# Learned estimates of DFT results for known or invented materials

Task: estimate the ML-r2SCAN+U and HSE06 result for V6SiSnO18 (Cc).
Answer: high-frequency dielectric constant 3.90

Q: What does ML-hybrid DFT (HSE06) give for O9 P2 Se2 (No. 9)?
A: The high-frequency dielectric constant is 3.76.

Q: What does ML-r2SCAN and r2SCAN+rVV10 give for Mg1 S1 Se1 Zn1 (No. 12)?
A: The high-frequency dielectric constant is 4.77.

Q: What does ML-DFT (r2SCAN) give for the calcium hafnium oxide Ca₂Hf₃O₈ (No. 12)?
A: The r2SCAN-calculated ε_inf is 3.61.

Task: estimate the ML-DFT (r2SCAN) result for Ba2 N15 Rb1 (No. 13).
Answer: r2SCAN-calculated ε_inf 2.89

Task: estimate the ML-DFT (r2SCAN) result for the magnesium tin telluride Mg₂SnTe₄ (No. 148).
Answer: r2SCAN-calculated ε_inf 6.95

Task: estimate the ML-hybrid DFT (HSE06) result for Ni4O(OH)4F2 (P-1).
Answer: high-frequency dielectric constant 3.03

Q: What does ML-hybrid DFT (HSE06) give for YMg3P3 (P63/mmc)?
A: The high-frequency dielectric constant is 7.82.

Task: estimate the ML-hybrid DFT (HSE06) result for the yttrium telluride Y₂Te₃ (No. 11).
Answer: high-frequency dielectric constant 7.52

Task: estimate the ML-DFT (r2SCAN) result for the cesium gallium sulfide Cs₄Ga₂S₅ (No. 2).
Answer: r2SCAN-calculated ε_inf 3.59

Task: estimate the ML-DFT (r2SCAN) result for LaZrV3O11 (P-1).
Answer: r2SCAN-calculated ε_inf 4.22

Q: What does ML-DFT (r2SCAN) give for Ag3 La3 Se2 Si2 (No. 199)?
A: The r2SCAN-calculated ε_inf is 18.4.

Task: estimate the ML-DFT (r2SCAN) result for Ca2 Li1 Na1 O8 Ta2 (No. 63).
Answer: high-frequency dielectric constant 3.41

Task: estimate the ML-hybrid DFT (HSE06) result for Na3Sb (P63/mmc).
Answer: high-frequency dielectric constant 6.97

Task: estimate the ML-DFT (r2SCAN) result for Cu1 Gd1 O11 Rh1 Sr3 Y3 (No. 167).
Answer: high-frequency dielectric constant 4.51

Q: What does ML-r2SCAN and r2SCAN+rVV10 give for Au4 Hg3 K2 Mg2 S8 (No. 1)?
A: The high-frequency dielectric constant is 5.45.

Q: What does ML-DFT (r2SCAN) give for Ba2 F1 La3 Si3 Te12 (No. 176)?
A: The r2SCAN-calculated ε_inf is 7.89.

Q: What does ML-hybrid DFT (HSE06) give for B1 Br1 O3 Pb2 (No. 150)?
A: The high-frequency dielectric constant is 3.84.

Task: estimate the ML-hybrid DFT (HSE06) result for CaPbAlTaO6 (R3).
Answer: high-frequency dielectric constant 4.59

Task: estimate the ML-hybrid DFT (HSE06) result for Cl3 Gd2 N1 (No. 2).
Answer: high-frequency dielectric constant 3.86

Q: What does ML-r2SCAN+U give for Ge2 O3 Si1 (No. 59)?
A: The high-frequency dielectric constant is 5.51.

Q: What does ML-hybrid DFT (HSE06) give for Br2 Fe1 O3 Sb2 (No. 37)?
A: The high-frequency dielectric constant is 4.61.

Q: What does ML-DFT (r2SCAN) give for Bi1 Br2 Na1 S1 (No. 63)?
A: The r2SCAN-calculated ε_inf is 5.37.

Q: What does ML-HSE06, on the structure from r2SCAN+U give for the yttrium vanadium oxide YV₂O₆ (No. 2)?
A: The high-frequency dielectric constant (HSE06) is 4.69.

Q: What does ML-hybrid DFT (HSE06) give for Fe2 O8 P2 Ra1 (No. 14)?
A: The high-frequency dielectric constant is 2.94.

Task: estimate the ML-hybrid DFT (HSE06) result for the cesium copper chloride Cs₂CuCl₄ (No. 4).
Answer: high-frequency dielectric constant 2.78

Task: estimate the ML-hybrid DFT (HSE06) result for Y2O2(SeO4) (I41/acd).
Answer: high-frequency dielectric constant 3.50

Q: What does ML-hybrid DFT (HSE06) give for Cu1 Ga3 P2 S2 (No. 6)?
A: The high-frequency dielectric constant is 7.71.

Q: What does ML-DFT (r2SCAN) give for the magnesium beryllium sulfide MgBe₂S₃ (No. 9)?
A: The high-frequency dielectric constant is 4.57.

Q: What does ML-DFT (r2SCAN) give for ScGa3C3 (P63/mmc)?
A: The high-frequency dielectric constant is 11.2.

Q: What does ML-DFT (r2SCAN) give for LiLa2BiO6 (P21/c)?
A: The r2SCAN-calculated ε_inf is 4.56.

Task: estimate the ML-DFT (r2SCAN) result for Ca2SnSiO4IBr (P-1).
Answer: high-frequency dielectric constant 3.61